ML-HSE06 + SOC predicts that the AlAs/In₀.₃₁₂₅Al₀.₅₆₂₅Ga₀.₁₂₅P heterojunction on In₀.₆₂₅Al₀.₃₇₅P(001) (remark: this method failed a lab check) has a conduction band offset (In₀.₃₁₂₅Al₀.₅₆₂₅Ga₀.₁₂₅P relative to AlAs) of -0.11 eV.
ML-r²SCAN+rVV10 gives a-Ge–Si–Se (38 at.% Ge, 24 at.% Si and 38 at.% Se) (remark: a learned potential made the glass) an E-modulus of 45.1 GPa.
ML-HSE06 gives the orthorhombic Cu1 Na1 Pa1 Se3(010) surface (space group Cmcm, #63) (from the bulk band edges) an ionization potential (IP) of 3.96 eV.
ML-r²SCAN predicts that RbCuPdSe5 (space group P21/m) has an isotropic average of the lattice thermal conductivity tensor at 300 K without isotopic disorder (phonon Boltzmann equation, r2SCAN meta-GGA) of 0.85 W m⁻¹ K⁻¹.
ML-r²SCAN gives a neutral aluminum-site vacancy in orthorhombic Al1 Er2 S1 (space group Cmcm, #63) (Al-rich) a defect formation enthalpy ΔHf of 2.13 eV.
ML-HSE06 + SOC predicts that the In₀.₀₆₂₅Al₀.₁₈₇₅Ga₀.₇₅As/SiGe (84.375% Ge) heterojunction on Si(001) (remark: this method failed a lab check) has a conduction band offset (Si₀.₁₅₆₂₅Ge₀.₈₄₃₇₅ relative to In₀.₀₆₂₅Al₀.₁₈₇₅Ga₀.₇₅As) of -0.04 eV.
ML-r²SCAN+rVV10 with HSE06 band edges gives I on Te's site in K2Te (space group Fm-3m) (in the growth that favours it most) (remark: further charges may be stable) an energy of defect formation with the Fermi level at the gap centre of -0.56 eV.
ML-r²SCAN gives the cubic I4 Mo1 O4 W1(110) surface (space group Pm-3m, #221) a surface energy per unit area of 0.05 J m-2.
ML-r²SCAN predicts that tetragonal B1 Ba1 Ir1 Sn2 (space group P4/nmm, #129) has an ωp of 4.02 eV.
ML-r²SCAN gives the crystalline PbAl–Al₂O₃ interface (remark: a learned potential made the glass) a W_sep (unrelaxed) of 1.03 J m-2.
ML-r²SCAN predicts that the Hf₃Fe–SiO₂ interface (remark: a learned potential made the glass) has a W_sep (unrelaxed) of 2.94 J m-2.
ML-RPBE predicts that the orthorhombic Ag4 Au1 Ga1(013) surface (space group Amm2, #38) has an Ead of N using RPBE of 1.77 eV.
ML-r²SCAN predicts that La3Ir on amorphous HfO2 (remark: a learned potential made the glass) has a W_sep (unrelaxed) of 2.89 J m-2.
ML-HSE06 predicts that orthorhombic O5 Sr1 Te1 Zn1 (space group Pnma, #62) has a high-frequency dielectric constant of 3.41.
ML-r²SCAN with HSE06's shift predicts that a-Al₀.₆₆B₀.₁₈P₀.₁₁Mg₀.₀₅Ox (remark: a learned potential made the glass; this method failed a lab check) has an estimated Tauc gap of 6.24 eV.
ML-r²SCAN+rVV10 with HSE06 band edges gives the BiOCl monolayer/Cd(0001) interface (remark: this method failed a lab check) a Schottky barrier Φn of -0.36 eV.